Estimated by a model fitted to DFT

SiGe, ordered as zinc blende (the real alloy is random), vacancy left by a missing Si atom as a nearest neighbour of one Nb atom in place of a host Si atom / ML-estimated HSE06 / binding energy of the complex formed via Nb_Si(+1) + v_Si(0) → Nb_Si–v_Si(+1): 0.42 eV
alpha-Al2O3 [R-3c], Ga_Al-N_O complex / ML-HSE06 / binding energy (positive if they attract) (between neutral defects): 0.15 eV
diamond cubic Si [Fd-3m], single Se atom replacing Si in the first coordination shell of F at an interstitial site / estimated HSE06 / binding energy when E_F lies at mid-gap: 1.16 eV
CdTe, Nb_int^+5, zinc-blende / estimated HSE06 / migration energy: 1.65 eV
monoclinic Ga2O3, S replacing an O atom next to Ta replacing a Ga atom / ML-HSE06 (remark: shallow levels aren't counted) / +6/+4 charge-state transition energy above the VBM: 0.76 eV
In0.5Ga0.5As, with In and Ga in alternate (001) planes (the real alloy is mostly random), P in place of one In atom next to a Mn_i interstitial / surrogate HSE06 (remark: shallow levels aren't counted) / position of the +1/0 level above the VBM: 0.63 eV
anatase TiO2, Nb_Ti-Sc_Ti complex / ML-HSE06 / E_B (neutral): 2.91 eV
InGaZnO4 [P2/m], nearest-neighbour pair of interstitial O and the P-on-Zn substitution, an ordered alloy / ML-predicted HSE06 / binding energy (positive if they attract) (P_Zn(+1) + O_i(0) → P_Zn–O_i(+1)): 2.34 eV
hexagonal La2O3, Te_O substitutional defect in the first coordination shell of interstitial O / ML-predicted HSE06 (remark: shallow levels aren't counted) / +2/0 level relative to the VBM: 2.09 eV
zinc-blende InP [F-43m], one Ga atom in place of a host In atom directly beside an interstitial H atom / ML-predicted HSE06 / pair binding energy (Ga_In(0) + H_i(+1) → Ga_In–H_i(+1)): 0.24 eV
monoclinic HfO2 [P21/c], lanthanum in place of one hafnium atom beside a fluorine atom occupying an oxygen site / surrogate HSE06 / binding energy (attraction positive) for F_O(+1) + La_Hf(0) → F_O–La_Hf(+1): 0.33 eV
wurtzite GaN, Li on Ga's site next to interstitial Co / ML-estimated HSE06 / binding energy (positive if they attract) (Fermi level at mid-gap): 2.89 eV
zinc-blende GaAs, nearest-neighbor pair of a Fe interstitial and Ta substituting for Ga / ML-estimated HSE06 / binding energy (positive if they attract) (Fermi level at the valence band's top): -0.53 eV
wurtzite AlN, I occupying one N site in the first coordination shell of the B-on-Al substitution / estimated HSE06 / defect-pair binding energy for B_Al(0) + I_N(0) + e⁻ → B_Al–I_N(-1): 1.86 eV
ZnTe [F-43m], Hf migration by the vacancy mechanism, zinc-blende, on Zn's site, paired with a vacancy of Zn, charge 0 / surrogate r2SCAN / long-range migration barrier: 1.46 eV
bixbyite In2O3, nearest-neighbor pair of a copper interstitial and nitrogen in place of one oxygen atom / ML-predicted HSE06 (remark: shallow levels aren't counted) / ε(+4/+2) referenced to the valence band edge: 0.75 eV